Au(001) deposited on ThO2(110) was studied in ML-r²SCAN+rVV10, where its metal–substrate distance equals 2.66 Å.
Hf0.76Mg0.2Pb0.04O1.76 glass was studied in ML-r²SCAN with HSE06's shift (remark: a learned potential made the glass; this method failed a lab check), where its n(633 nm) equals 2.053.
orthorhombic Fe2GaB (space group Cmcm) was studied in ML-r²SCAN, where its bulk resistivity × electron mean free path equals 19.1 ×10⁻¹⁶ Ω m².
hexagonal AlHgGd3S7 (space group P63) was studied in ML-r²SCAN, where its site magnetic moment (max.) equals 7.1 Bohr magnetons.
CaYZn2 (space group P4/mmm) was studied in ML-r²SCAN, where its fraction of incident sunlight absorbed by an opaque specimen equals 41.6 %.
Within ML-r²SCAN+rVV10, monoclinic Bi4Te5Se (space group Cm) is found to have a T_D derived from the average phonon frequency of 159 K.
trigonal Al2Y6SiSe14 (space group P3) (at 300 K) was studied in ML-r²SCAN, where its median speed of heat-carrying phonons equals 2.09 km s⁻¹.
Within ML-r²SCAN, tetragonal SiIrO4 (space group I41md) is found to have a reflectivity at the dip of 7.9 %.